Machine-learning estimates for real and hypothetical materials (not simulated directly).

When MoAu2In (P63/mmc) is calculated with ML-r2SCAN meta-GGA, the unscreened plasma frequency is 4.32 eV.
We ran ML-G0W0 with spin-orbit coupling on gallium orthophosphate (P3$_1$21) and found that its predicted energy gap is 8.30 eV.
When AlCdSbS (R3m) is calculated with ML-HSE06 hybrid DFT, the ε$_∞$ is 7.34.
We ran ML-r2SCAN+rVV10 on Au(001) on CoSi(110) (FeSi structure) (remark: this method failed a lab check) and found that its separation work is 2.51 J m-2.
We ran ML-HSE06 + spin-orbit coupling on GaAs$_{0.75}$P$_{0.25}$/In$_{0.25}$Al$_{0.75}$P, (001) orientation, at the in-plane lattice constant of GaAs (remark: this method failed a lab check) and found that its conduction-band edge of In$_{0.25}$Al$_{0.75}$P above that of GaAs$_{0.75}$P$_{0.25}$ is -0.21 eV.
We ran ML-r2SCAN+U on Pt$_2$Ni$_2$Co$_2$Ga$_6$O$_{17}$ (P2$_1$2$_1$2$_1$) (remark: without LO-TO splitting) and found that its maximum zone-center phonon frequency (no LO-TO splitting) is 735 cm-1.
We ran ML-r2SCAN meta-GGA on Nd6Zr2Si5C3O29 (P-1) (remark: without LO-TO splitting) and found that its maximum zone-center phonon frequency (no LO-TO splitting) is 1616 cm-1.
We ran ML-r2SCAN+rVV10 on Ra2Ga2Se5 (Pbca) (at 300 K) and found that its isotopically pure κ$_{ph}$ is 0.73 W/(m K).